Estimated by a model fitted to DFT

Compound	Space group	System	Functional	Migration barrier [eV]
TiO<sub>2</sub>	I4<sub>1</sub>/amd	oxygen-vacancy-assisted migration of oxygen-site fluorine, anatase, q=+3	ML-r²SCAN	1.27
SnO	P4/nmm	Co<sub>i</sub> migration, tetragonal, q=+2	ML-HSE06	0.73
NiSi	Pnma	silicon-vacancy-assisted migration of silicon-site manganese, orthorhombic	ML-r²SCAN	1.75
ZrSiO<sub>4</sub>	I4<sub>1</sub>/amd	Ga<sub>i</sub> migration, zircon-type, q=+3	ML-HSE06	0.35